Estimates, from a fitted model

Each compound, then its ML-estimated band gap energy [eV]
InAs0.57P0.43 0.79
Tb4Si(SO)4 2.87
Cd0.07Zn0.93S (P63mc) 3.47
Sc3In2S7I 1.97
In0.14TePb0.86 0.34
Sr3As3ClO10 (Pca21) 4.88
CoSb0.8N1.2 0.69
Sr3B2N4 3.49
Nb0.75AgP0.25N2 1.84
Cd0.14Zn0.86Se 2.46
CsCeZnS3 2.68
KSm0.75Y0.25ZnSe3 2.39
MnAsSe3 1.58
Ba0.9Ca1.1ZnWO6 3.59
BaAu2SnSe4 1.52
KAgS 1.87
K2ZnGeS4 3.44
MgIn2Te2S2 1.92
Sr0.89La0.11TiO3 3.28
BaFe2S2.79Se0.21 0.20
Sm5Zr2Sb3O19 4.38
TlCrSnS4 1.17
Cr1.584V0.396Se3 0.64
KNb0.8Ta0.2O3 3.24
La3Mo0.04W0.96Cl3O6 3.74
Hg3Se2IBr (C2) 2.17
Cs2La5YTi3O16 3.96
Ti3V4Pb2O18 (C2/c) 2.14
GaCrO4 1.85
Sr6Co2Sn3Se6S8 1.50
Eu3Bi4S8.91Se0.09 1.08
CdSe0.96S0.04 1.74